Machine-learning estimates for real and hypothetical materials:

hexagonal MnZr₂ (P6₃/mmc)
functional: ML-r²SCAN
elastic modulus (E): 106 GPa

orthorhombic PdNiO₂ (Pmmm)
functional: ML-r²SCAN+U
elastic modulus (E): 109 GPa

cubic Zr₃Ge₅Pb₂Se₆S₈ (F4̄3m)
functional: ML-r²SCAN
elastic modulus (E): 49 GPa

trigonal Pt₁₃RuPd₁₀Ag₇ (P3̄1m)
functional: ML-r²SCAN
elastic modulus (E): 170 GPa